{"compound": "In6BeF8", "space_group": "F-43m", "system": "(331) surface", "method": "an ML model of the study of adsorption in HSE06 (starting from r2SCAN's structures)", "ΔE_S* (HSE06) [eV]": -0.1}
{"compound": "WCu3Se5", "space_group": "P-1", "method": "ML-r2SCAN+rVV10", "modulus of rigidity [GPa]": 16}
{"compound": "IrFrH6", "space_group": "C2/m", "method": "ML-r2SCAN meta-GGA", "hole effective mass [m0]": 3.0}
{"compound": "Ga4CoAl2", "space_group": "C2/m", "system": "(001) surface", "method": "an ML model of the study of adsorption in HSE06 (starting from r2SCAN+rVV10's structures)", "ΔE_O* (HSE06) [eV]": -0.5}
{"compound": "ScBiTe3", "space_group": "R3m", "system": "europium-on-scandium substitution", "method": "ML-r2SCAN+rVV10 with HSE06 band edges", "remark": "further charges may be stable", "(-/0) acceptor level above the valence band [eV]": 0.3}
{"compound": "Pt2ZrSn", "space_group": "P63/mmc", "system": "Pt and Sn on each other's sites, charge: 0", "method": "ML-r2SCAN meta-GGA", "defect formation energy E_form of a closely spaced antisite pair [eV]": 2.4}
{"compound": "Cu6Ga2Pt", "space_group": "P-62m", "method": "ML-DFT (PBEsol)", "bulk modulus [GPa]": 161}
{"compound": "C8H10MnN12", "space_group": "P-1", "method": "ML-r2SCAN+rVV10", "remark": "without LO-TO splitting", "highest optical phonon frequency at Γ [cm^-1]": 3407}
{"compound": "GaOF", "space_group": "Pnma", "method": "ML-r2SCAN meta-GGA", "remark": "without LO-TO splitting", "highest optical phonon frequency at Γ [cm^-1]": 777}
{"compound": "Hf2Se3", "space_group": "P-31c", "method": "ML-r2SCAN meta-GGA", "plasma frequency ωp [eV]": 3.1}
{"compound": "tin telluride (100)/indium antimonide (110) stack", "method": "ML-r2SCAN+rVV10 with HSE06 band edges", "valence-band edge of SnTe above that of InSb [eV]": 0.3}
{"compound": "Te2Mn3O12", "space_group": "P-1", "method": "ML-r2SCAN+U", "conduction-band effective mass [m0]": 2.7}